Rough figures, taken from calculations and perturbed at random.

The predicted CBO (second layer relative to the first layer) for a Cd₀.₅₆₂₅Hg₀.₄₃₇₅Se/MgTe₀.₃₁₂₅Se₀.₆₈₇₅ heterostructure on a (110) GaSb substrate, using approximate HSE06 with spin–orbit coupling, is about 1.96 eV.
For an AlP₀.₁₂₅As₀.₈₇₅/Al₀.₉₃₇₅In₀.₀₆₂₅As heterostructure on a (001) GaAs substrate, we find the approximate HSE06 with spin–orbit coupling CBO (second layer relative to the first layer) to be 0.08 eV.
Within the approximate HSE06 with spin–orbit coupling approximation, the CBO (second layer relative to the first layer) for a germanium/Ge₀.₆₅₆₂₅Si₀.₃₄₃₇₅ heterostructure on a (001) Si₀.₀₃₁₂₅Ge₀.₉₆₈₇₅ substrate takes the value 0.1 eV.
If you need the CBO (second layer relative to the first layer) for an aluminum antimonide/Ga₀.₈₁₂₅In₀.₁₈₇₅Sb heterostructure on a (001) GaSb substrate, approximate HSE06 with spin–orbit coupling gives about -0.54 eV.
According to approximate HSE06 with spin–orbit coupling, the CBO (second layer relative to the first layer) for a Ga₀.₀₆₂₅Al₀.₉₃₇₅As/Al₀.₃₇₅In₀.₆₂₅P heterostructure on a (001) GaAs substrate equals about 0.26 eV.
Note on a Zn₀.₆₂₅Cd₀.₃₁₂₅Mg₀.₀₆₂₅S₀.₁₂₅Te₀.₈₇₅/cadmium selenide heterostructure on a (001) GaSb substrate: CBO (second layer relative to the first layer) with approximate HSE06 with spin–orbit coupling is -1.0 eV.
Result for an Al₀.₉₃₇₅In₀.₀₆₂₅As/GaP₀.₁₂₅As₀.₈₇₅ heterostructure on a (001) GaAs substrate, approximate HSE06 with spin–orbit coupling level, CBO (second layer relative to the first layer): -0.03 eV.
At the approximate HSE06 with spin–orbit coupling level, the CBO (second layer relative to the first layer) for GaAs/In0.5Al0.5P on GaAs(110) is 0.1 eV.
For an aluminum arsenide/Al₀.₄₃₇₅In₀.₅₆₂₅P heterostructure on a (001) GaAs substrate, the approximate HSE06 with spin–orbit coupling CBO (second layer relative to the first layer) is about 0.3 eV.
The approximate HSE06 with spin–orbit coupling value of the CBO (second layer relative to the first layer) for an Al₀.₁₂₅In₀.₈₇₅Sb/Al₀.₃₁₂₅In₀.₆₈₇₅Sb heterostructure on a (001) InSb substrate is 0.43 eV.
For reference, the approximate dielectric-dependent hybrid with spin–orbit coupling CBO (second layer relative to the first layer) for a barium stannate/Pb₀.₅Sr₀.₅SnO₃ heterostructure on a (001) Sr₀.₅Pb₀.₅SnO₃ substrate (remark: this method failed a lab check: barrier for electrons) is about 0.97 eV.
For In0.4375Al0.5625As/In0.4375Al0.5625P on In0.875Ga0.125P(001), the CBO (second layer relative to the first layer) expected from approximate HSE06 with spin–orbit coupling is about -0.2 eV.
